Task: estimate the ML model of a learned potential result for Si–Sc–O–N glass (24.2 at.% Si, 15.5 at.% Sc, 38 at.% O and 22.3 at.% N).
Answer: dens. 3.10 g cm⁻³

Task: estimate the ML-hybrid DFT (HSE06) result for Al–Si–Sr–O–N glass (26.6 at.% Al, 9.4 at.% Si, 4.9 at.% Sr, 50.3 at.% O and 8.9 at.% N) (remark: a learned potential made the glass).
Answer: predicted bandgap with tail states 4.39 eV

Q: What does ML-DFT (r2SCAN) give for Ge23Al8Sr5.5O63.5 glass (remark: a learned potential made the glass)?
A: The energy of formation (E_form) is -2.49 eV/atom.

Task: estimate the ML-DFT (r2SCAN) result for Ru3Sr on amorphous HfO2 (remark: a learned potential made the glass).
Answer: work of separation with slabs frozen at the interface geometry 2.32 J/m²

Task: estimate the ML-hybrid DFT (HSE06) result for Lu2MoO6 [P321].
Answer: predicted energy band gap 3.71 eV

Task: estimate the ML-DFT (r2SCAN) result for an orthorhombic Sr4Ca6In5Au15(131) slab [Fmmm].
Answer: WF 3.30 eV

Task: estimate the ML-DFT (r2SCAN) result for an orthorhombic V3SiC(010) slab [Cmcm].
Answer: WF 4.80 eV

Q: What does ML-DFT (r2SCAN) give for the (001) surface of MgScAlO4 [P2/m]?
A: The valence band maximum below the vacuum level is 6.99 eV.